These calculated values have been blurred a little, so none is exact

approximate HSE06 run on monoclinic HfO2 (P21/c), Lu on Hf's site next to Sr on Hf's site (remark: the host may rearrange around Lu_Hf–Sr_Hf(-1)) finished: transition level ε(−1/−3) measured from the VBM = 1.18 eV